Calculated results with some random noise added

The 0 state of Ge interstitial in α-quartz SiO2 was studied in approximate r2SCAN (remark: r2SCAN's barrier changed by +0.38 eV from the smaller supercell to the larger, so it may not be converged in the cell's size; The lowest form's or the saddle's largest moves, in the smaller cell and then in HSE06, add up to over 0.8 Å, so HSE06's value is less sure), where its long-range migration barrier (along [0 0 1]) equals 0.79 eV.

Within approximate r2SCAN, Cl_int in charge state -1 in C in Fd-3m (diamond-cubic) (remark: The program warned of excitonic_instability at the lowest form or on the highest hop, so an electronic state may not be the lowest; At the highest saddle the closed shell isn't the lowest electronic state; If the spin changes on the way, to 2 unpaired electrons, the barrier in r2SCAN could be as low as 2.56 eV; If the spin changes on the way, to 2 unpaired electrons, the barrier in HSE06 could be as low as 2.89 eV) is found to have a kinetic barrier to long-range diffusion (in all three dimensions) of 3 eV.

A titanium atom occupying a gallium site paired with interstitial oxygen in β-Ga2O3 was studied in approximate HSE06, where its association energy for Ti_Ga(+1) + O_i(+1) → Ti_Ga–O_i(+2) equals -0.64 eV.

Within approximate HSE06, Zn on the Si site beside substitutional P on the Si sublattice in diamond cubic Si in Fd-3m (remark: at or just beyond a band edge in HSE06) is found to have a +1/0 level below the conduction band minimum of 1.57 eV.

A complex of a C_O substitution and chlorine at an oxygen site in α-Al2O3 in R-3c was studied in approximate HSE06 (remark: C_O–Cl_O(-1) has rearranged away from the named sites), where its transition level above valence band (0/-1) equals 4.24 eV.

A complex of a Si atom occupying a Sb site and Zn in place of one Ga atom in zinc-blende GaSb was studied in approximate HSE06, where its charge-neutral pair binding energy equals -0.74 eV.

Within approximate HSE06, a nearest-neighbor pair of Nb at a Zr site and a Cl atom occupying an O site in monoclinic ZrO2 is found to have a binding energy for Cl_O(-1) + Nb_Zr(-1) → Cl_O–Nb_Zr(-2) of 0.72 eV.

Within approximate HSE06, As substituting for N in wurtzite AlN in P63mc (remark: As_N can rearrange into a lower defect) is found to have a thermodynamic +3/+2 level above the valence band of 0.43 eV.